Estimates for ideal, clean interfaces

Formula & Theory & Remark & Work of separation [J/m^2] \\
\hline
V₃Ge(111) (Pm3̄n)/RbDyO₂(0001) (R3̄m) interface & ML-r2SCAN+rVV10 & this method failed a lab check: work of separation & 0.46 \\
YOF(0001) (R3̄m)/AgScSe₂(101̄0) (P3̄m1) interface & ML-r2SCAN+rVV10 & - & 0.8 \\
Cu(100) (Fm3̄m)/ZnSnSb₂(110) (I4̄2d) interface & ML-r2SCAN+rVV10 & this method failed a lab check: work of separation & 1.81 \\
Tl(0001) in contact with K-terminated KMgF₃(001) (cubic perovskite structure) & ML-r2SCAN+rVV10 & this method failed a lab check: a work of adhesion's change between two substrates & 0.25 \\
GeO₂(101̄1) (P3₁21)/BaNiO₃(112̄0) (P6₃/mmc) interface & ML-r2SCAN+rVV10 & - & 1.47 \\
P6222 TaGe2(0001) on Cmcm TiSi2(010) & ML-r2SCAN+rVV10 & - & 3.45 \\
Ta₂C(0001) (P3̄m1)/ZnSe(111)A (F4̄3m) interface & ML-r2SCAN+rVV10 & this method failed a lab check: work of separation & 2.18 \\
YSe(100) (Fm3̄m)/Ba₂NF(0001) (R3̄m) interface & ML-r2SCAN+rVV10 & this method failed a lab check: work of separation & 0.97 \\
P63/mmc WB2(0001) on P6/mmm TaB2(10-11) & ML-r2SCAN+rVV10 & - & 5.28 \\
SnWO₄(010) (Pnna)/LiF(100) (Fm3̄m) interface & ML-r2SCAN+rVV10 & - & 0.18 \\
Zn(0001) (P6₃/mmc)/TbHg(100) (Pm3̄m) interface & ML-r2SCAN+rVV10 & - & 2.1 \\
P42/mnm CoGa3(001) on Pm-3m SrHg(100) & ML-r2SCAN+rVV10 & - & 2.07 \\
Zr(0001) (P6₃/mmc)/SrCN₂(112̄0) (R3̄m) interface & ML-r2SCAN+rVV10 & this method failed a lab check: work of separation & 1.52 \\
ScAs(100) (Fm3̄m)/Ir₂Si(001) (Pnma) interface & ML-r2SCAN+rVV10 & - & 2.44 \\
Mo₃B₂(100) (P4/mbm)/NiF₂(110) (P4₂/mnm) interface & ML-r2SCAN+rVV10 & this method failed a lab check: work of separation & 1.58 \\
Al(100) (Fm3̄m)/HfIr₃(111) (Pm3̄m) interface & ML-r2SCAN+rVV10 & - & 4.68 \\
P213 CoSi(110) on P21/m Pt6Si5(001) & ML-r2SCAN+rVV10 & - & 3.12 \\
BaMg₂P₂(0001) (P3̄m1)/YI₃(0001) (R3̄) interface & ML-r2SCAN+rVV10 & - & 0.27 \\
ScSi(010) (Cmcm)/SmSF(001) (P4/nmm) interface & ML-r2SCAN+rVV10 & this method failed a lab check: work of separation & 1.38 \\
Pm-3m ZrRu(110) on P42/mnm SnO2(110) & ML-r2SCAN+rVV10 & this method failed a lab check: work of separation & 3.15 \\
Pm-3m VRh3(100) on Fm-3m Au(110) & ML-r2SCAN+rVV10 & - & 3.65 \\
Pm-3m NiAl(110) on R-3m KPrS2(10-14) & ML-r2SCAN+rVV10 & this method failed a lab check: work of separation & 0.91 \\
V(110) (Im3̄m)/TlAgTe(001) (Pnma) interface & ML-r2SCAN+rVV10 & this method failed a lab check: work of separation & 2.04 \\
TiN(001) in contact with Ti-terminated CaTiO₃(010) (orthorhombic perovskite structure) & ML-r2SCAN+rVV10 & this method failed a lab check: a work of adhesion's change between two substrates & 2.15 \\
Fm-3m Rh(111) on F-43m BeSe(111)A & ML-r2SCAN+rVV10 & this method failed a lab check: work of separation & 1.93 \\
TiSi₂(111) (Fddd)/Lu(0001) (P6₃/mmc) interface & ML-r2SCAN+rVV10 & - & 3.19 \\
Y(0001) in contact with Ni₂B(112) (CuAl2 structure) & ML-r2SCAN+rVV10 & this method has passed no lab check, and failed one on pairs that react & 4.05 \\
Al(100) (Fm3̄m)/RbNdSe₂(101̄1) (R3̄m) interface & ML-r2SCAN+rVV10 & this method failed a lab check: work of separation & 0.48 \\
PrMg₂(110) (Fd3̄m)/Hf₃Ge₂(110) (P4/mbm) interface & ML-r2SCAN+rVV10 & - & 2.75 \\
Os(101̄0) (P6₃/mmc)/Bi₂Ru₂O₇(100) (Fd3̄m) interface & ML-r2SCAN+rVV10 & - & 2.4 \\
Re(0001) (P6₃/mmc)/InSb(111)A (F4̄3m) interface & ML-r2SCAN+rVV10 & this method failed a lab check: work of separation & 2.2 \\
NbGa₃(001) (I4/mmm)/Nb₃Au(100) (Pm3̄n) interface & ML-r2SCAN+rVV10 & - & 3.83 \\